Estimated by a model fitted to DFT

{"compound": "Ru(0001) on HfSi2(101) (C49 structure)", "method": "ML-estimated r²SCAN+rVV10", "remark": "this method has passed no lab check, and failed one on pairs that react", "work of interfacial separation per unit area [J m-2]": 4.31}
{"compound": "TiSi2(010) [Cmcm] on top of hexagonal Nb4AlC3(0001)", "method": "ML-estimated r²SCAN+rVV10", "interface separation energy [J m-2]": 4.32}
{"compound": "cubic TaC(100) on top of cubic KCl(110)", "method": "ML-estimated r²SCAN+rVV10", "remark": "this method failed a lab check: work of separation", "interface separation energy [J m-2]": 0.45}
{"compound": "orthorhombic Mo2C(010) on top of α-AlAsO4(01-12)", "method": "ML-estimated r²SCAN+rVV10", "remark": "this method failed a lab check: work of separation", "interface separation energy [J m-2]": 2.58}
{"compound": "orthorhombic BaCeO3(001) on top of tetragonal InGaSb2(100) [zincblende (110)]", "method": "ML-estimated r²SCAN+rVV10", "interface separation energy [J m-2]": 1.12}
{"compound": "I41md TaP(001) on I4/mmm Y2BiO2(103)", "method": "ML-estimated r²SCAN+rVV10", "interface separation energy [J m-2]": 2.98}
{"compound": "tetragonal TaP(101) on top of trigonal SiTe2(0001)", "method": "ML-estimated r²SCAN+rVV10", "interface separation energy [J m-2]": 1.3}
{"compound": "hexagonal WC(10-10) on top of bcc Li(100)", "method": "ML-estimated r²SCAN+rVV10", "interface separation energy [J m-2]": 2.87}
{"compound": "hexagonal Ti(10-10) on top of A15 Cr3Si(100)", "method": "ML-estimated r²SCAN+rVV10", "interface separation energy [J m-2]": 5.09}
{"compound": "Pm-3m NdCd(100) on Pm-3m HoHg(110)", "method": "ML-estimated r²SCAN+rVV10", "interface separation energy [J m-2]": 2.25}
{"compound": "hexagonal LaSeF(10-10) on top of cubic ZnGa2O4(100)", "method": "ML-estimated r²SCAN+rVV10", "interface separation energy [J m-2]": 1.57}
{"compound": "cubic LaNi2(111) on top of rhombohedral KErS2(10-14)", "method": "ML-estimated r²SCAN+rVV10", "remark": "this method failed a lab check: work of separation", "interface separation energy [J m-2]": 1.25}
{"compound": "hexagonal Re(10-10) on top of cubic RbCaF3(100)", "method": "ML-estimated r²SCAN+rVV10", "remark": "this method failed a lab check: work of separation", "interface separation energy [J m-2]": 0.82}
{"compound": "MAX-phase Ti2GaN(10-10) on top of trigonal TiS2(0001)", "method": "ML-estimated r²SCAN+rVV10", "remark": "this method failed a lab check: work of separation", "interface separation energy [J m-2]": 1.28}
{"compound": "tetragonal CuAl2(101) on top of rhombohedral KLuS2(10-14)", "method": "ML-estimated r²SCAN+rVV10", "remark": "this method failed a lab check: work of separation", "interface separation energy [J m-2]": 0.66}
{"compound": "Cmc21 ZrGeTe4(010) on I-42d CuInSe2(110)", "method": "ML-estimated r²SCAN+rVV10", "interface separation energy [J m-2]": 0.3}
{"compound": "rhombohedral MoB2(10-14) on top of antiperovskite Ti3InN(111)", "method": "ML-estimated r²SCAN+rVV10", "interface separation energy [J m-2]": 4.33}
{"compound": "bcc Na(100) on top of cubic ZrB12(100)", "method": "ML-estimated r²SCAN+rVV10", "interface separation energy [J m-2]": 1.5}
{"compound": "rhombohedral PdCoO2(01-12) on top of A15 Cr3Si(111)", "method": "ML-estimated r²SCAN+rVV10", "interface separation energy [J m-2]": 3.6}
{"compound": "orthorhombic LaRh(111) on top of tetragonal TiAlN2(001) [rock salt (100)]", "method": "ML-estimated r²SCAN+rVV10", "interface separation energy [J m-2]": 2.04}
{"compound": "V(110) on WSi-ended W5Si3(110) (W5Si3 structure)", "method": "ML-estimated r²SCAN+rVV10", "remark": "this method has passed no lab check, and failed one on pairs that react", "work of interfacial separation per unit area [J m-2]": 5.37}
{"compound": "cubic ThN(100) on top of B2 HoRh(100)", "method": "ML-estimated r²SCAN+rVV10", "interface separation energy [J m-2]": 3.11}
{"compound": "tetragonal BaNb4O6(001) on top of rock-salt NdN(100)", "method": "ML-estimated r²SCAN+rVV10", "remark": "this method failed a lab check: work of separation", "interface separation energy [J m-2]": 1.49}
{"compound": "cubic Mo3Ge(100) on top of rhombohedral ZnTiO3(10-14)", "method": "ML-estimated r²SCAN+rVV10", "remark": "this method failed a lab check: work of separation", "interface separation energy [J m-2]": 1.7}